Machine-learning estimates, not calculations

[ML-HSE06] monoclinic Ga2O3, F at an interstitial site and a single F interstitial on neighbouring sites (remark: shallow levels aren't counted): transition level for +1/0 relative to the VBM = 0.57 eV
[estimated HSE06] rock-salt MgO, first-neighbour pair formed by the Re-on-Mg substitution and Zn substituting for Mg (remark: shallow levels aren't counted): position of the +3/+2 level above the VBM = 2.12 eV
[ML-predicted HSE06] theta-Al2O3, complex of a niobium atom occupying an aluminum site and a vacancy on the oxygen site (remark: shallow levels aren't counted): ε(0/-1) referenced to the valence band edge = 5.77 eV
[estimated HSE06] 4H-SiC, Au on C's site next to interstitial K (remark: shallow levels aren't counted): transition level for +2/+1 relative to the VBM = 0.45 eV
[ML-HSE06] HfZrO4 (space group Pc), nearest-neighbor pair of Fe substituting for Zr and Al replacing a Hf atom, an ordered alloy (remark: shallow levels aren't counted): transition level above valence band (-3/-4) = 5.35 eV
[surrogate HSE06] ceria (CeO2), nearest-neighbour configuration of a single Li atom replacing Ce and Be on the Ce sublattice (remark: shallow levels aren't counted): thermodynamic -4/-5 level above the valence band = 1.97 eV
[ML-estimated HSE06] bixbyite Sc2O3, complex of a Be_Sc substitution and interstitial Na (remark: shallow levels aren't counted): position of the 0/-1 level above the VBM = 5.7 eV
[surrogate HSE06] wurtzite AlN (space group P63mc), La at an Al site paired with an Y_Al substitution (remark: shallow levels aren't counted): 0/-1 level relative to the VBM = 5.57 eV